Surrogate-model predictions

crystal  theory  remark  result
VTc(111) [Pm-3m] covered by LaCu2(0001) [P6/mmm]  ML-r2SCAN+rVV10  -  work of interfacial separation 4.42 J/m^2
Nb2Se(001) [C2/m] covered by Cu6Sn5(001) [C2/c]  ML-r2SCAN+rVV10  -  work of interfacial separation 1.23 J/m^2
TmMg(100) [Pm-3m] covered by magnesium(0001) [P6_3/mmc]  ML-r2SCAN+rVV10  -  work of interfacial separation 1.71 J/m^2
germanium telluride (110) [Fm-3m] covered by scandium fluoride (110) [Pm-3m]  ML-r2SCAN+rVV10  -  work of interfacial separation 0.38 J/m^2
indium tantalate (010) [P2/c] covered by platinum(II) sulfide (101) [P4_2/mmc]  ML-r2SCAN+rVV10  -  work of interfacial separation 0.81 J/m^2
NaScO2(0001) [R-3m] covered by hafnium(10-11) [P6_3/mmc]  ML-r2SCAN+rVV10  this method failed a lab check: work of separation  work of interfacial separation 0.72 J/m^2
thorium(100) [Fm-3m] covered by ZrNi3(10-10) [P6_3/mmc]  ML-r2SCAN+rVV10  -  work of interfacial separation 3.73 J/m^2
Ba3P2O8(0001) [R-3m] covered by zirconium monosilicide (001) [Cmcm]  ML-r2SCAN+rVV10  this method failed a lab check: work of separation  work of interfacial separation 0.87 J/m^2
red lead (110) [Pbam] covered by yttrium disilicide (11-20) [P6/mmm]  ML-r2SCAN+rVV10  this method failed a lab check: work of separation  work of interfacial separation 1.04 J/m^2
silver aluminate (10-10) [P6_3/mmc] covered by gallium arsenide (110) [F-43m]  ML-r2SCAN+rVV10  -  work of interfacial separation 0.72 J/m^2
titanium(0001) [P6_3/mmc] covered by Nb6C5(11-1) [C2/m]  ML-r2SCAN+rVV10  -  work of interfacial separation 5.06 J/m^2
K3OI(100) [Pm-3m] covered by Co2MnGa(110) [Fm-3m]  ML-r2SCAN+rVV10  this method failed a lab check: work of separation  work of interfacial separation 1.29 J/m^2
Sr2SnS4(010) [Ama2] covered by platinum(111) [Fm-3m]  ML-r2SCAN+rVV10  this method failed a lab check: work of separation  work of interfacial separation 1.12 J/m^2
Ta4AlC3(0001) [P6_3/mmc] covered by pentamolybdenum trisilicide (101) [I4/mcm]  ML-r2SCAN+rVV10  -  work of interfacial separation 4.63 J/m^2
magnesium(0001)/4H-type silicon carbide (10−10)  ML-r2SCAN+rVV10  this method failed its lab check  work of separation (WoS) 2.4 J/m^2
niobium(110)/Mg-terminated potassium magnesium fluoride (001)  ML-r2SCAN+rVV10  this method failed a lab check: a work of adhesion's change between two substrates  work of separation (WoS) 0.61 J/m^2
VNi3(001) [I4/mmm] covered by copper disulfide (100) [Pa-3]  ML-r2SCAN+rVV10  -  work of interfacial separation 3.85 J/m^2
aluminum diboride (10-12) [P6/mmm] covered by Ti5Si4(101) [P4_12_12]  ML-r2SCAN+rVV10  -  work of interfacial separation 3.42 J/m^2
P4/mbm Ta3B2(100) on Pna21 ZnCl2(110)  ML-r2SCAN+rVV10  this method failed a lab check: work of separation  work of interfacial separation 1.72 J/m^2
R-3m NaHF2(01-12) on P-1 HfZrO4(101) [baddeleyite (-101)]  ML-r2SCAN+rVV10  -  work of interfacial separation 1.24 J/m^2
indium nitride (0001)B [P6_3mc] covered by bismuth ruthenate (111) [Fd-3m]  ML-r2SCAN+rVV10  this method failed a lab check: work of separation  work of interfacial separation 2.44 J/m^2
calcium telluride (100) [Fm-3m] covered by vanadium(100) [Im-3m]  ML-r2SCAN+rVV10  this method failed a lab check: work of separation  work of interfacial separation 1.08 J/m^2
dinickel silicide (001) [Pnma] covered by SrTl(111) [Pm-3m]  ML-r2SCAN+rVV10  -  work of interfacial separation 2.34 J/m^2
MgAg(111) [Pm-3m] covered by ScPt(110) [Pm-3m]  ML-r2SCAN+rVV10  -  work of interfacial separation 1.95 J/m^2
InGaO3(10-10) [P6_3/mmc] covered by magnesium fluoride (110) [P4_2/mnm]  ML-r2SCAN+rVV10  -  work of interfacial separation 0.62 J/m^2
Nb5Se4(100) [I4/m] covered by Nb3S4(10-10) [P6_3/m]  ML-r2SCAN+rVV10  -  work of interfacial separation 1.69 J/m^2
rhodium(100) [Fm-3m] covered by niobium-germanium(100) [Pm-3n]  ML-r2SCAN+rVV10  -  work of interfacial separation 5.65 J/m^2
RbLuS2(10-14) [R-3m] covered by nickel subsulfide (21-31) [R32]  ML-r2SCAN+rVV10  this method failed a lab check: work of separation  work of interfacial separation 0.86 J/m^2
palladium disulfide (001) [Pbca] covered by iridium(100) [Fm-3m]  ML-r2SCAN+rVV10  this method failed a lab check: work of separation  work of interfacial separation 2.35 J/m^2
arsenic(0001) [R-3m] covered by VNi3(112) [I4/mmm]  ML-r2SCAN+rVV10  -  work of interfacial separation 2.04 J/m^2
Cu3Al(021) [Pmmn] covered by iridium(100) [Fm-3m]  ML-r2SCAN+rVV10  -  work of interfacial separation 4.88 J/m^2
iron monosilicide (100) [P2_13] covered by aluminum diboride (10-12) [P6/mmm]  ML-r2SCAN+rVV10  this method failed a lab check: work of separation  work of interfacial separation 3.62 J/m^2